Estimated by a model fitted to DFT

- C (Fd-3m), In on C's site next to N on C's site: estimated DFT-HSE06 pair binding energy for EF at the CBM (> 0 is attractive) 1.62 eV
- alpha-quartz SiO₂, Ca-I pair (Ca_Si–I_O): ML-DFT-HSE06 (remark: shallow levels aren't counted) E(+1/+2) - E_VBM 1.13 eV
- Si-I, In-Pd pair (In_Si–Pd_Si): surrogate DFT-HSE06 pair binding energy for EF at the CBM (> 0 is attractive) 0.3 eV
- tetragonal SrTiO₃, N-W pair (N_O–W_Ti): ML-DFT-HSE06 (remark: shallow levels aren't counted) E(+4/+5) - E_VBM 1.39 eV
- monoclinic ZrO2 (P21/c), Be on Zr's site next to interstitial O: ML-estimated DFT-HSE06 (remark: shallow levels aren't counted) E(-4/-2) - E_VBM 2.97 eV
- 4H-SiC, Al-Mg pair (Al_C–Mg_Si): surrogate DFT-HSE06 (remark: shallow levels aren't counted) donor ionization energy (0/+1) 2.25 eV
- monoclinic HfO₂ (P2₁/c), B-Sc pair (B_Hf–Sc_Hf): ML-estimated DFT-HSE06 pair binding energy for (B_Hf–Sc_Hf)[-3] formed from B_Hf[-2] + Sc_Hf[-1] (> 0 is attractive) -0.19 eV
- fluorite-type CoSi₂, migration of the La_Co–V_Co pair: ML-DFT-r2SCAN migration barrier 2.88 eV
- β-Ga₂O₃, Auᵢ migration, 1- charge state: ML-predicted DFT-HSE06 migration barrier 0.81 eV
- zinc-blende InP, Ga-Cu pair (Ga_In–Cuᵢ): ML-DFT-HSE06 pair binding energy for (Ga_In–Cuᵢ)[+1] formed from Ga_In[0] + Cuᵢ[+1] (> 0 is attractive) 0.08 eV
- zinc-blende GaSb (F-43m), Mo on Ga's site next to Te on Sb's site: ML-predicted DFT-HSE06 pair binding energy for (Mo_Ga–Te_Sb)[0] formed from Mo_Ga[-1] + Te_Sb[+1] (> 0 is attractive) 0.58 eV
- wurtzite BeO, migration of the Zr_Be–V_Be pair, neutral charge state: ML-estimated DFT-r2SCAN migration barrier 2.4 eV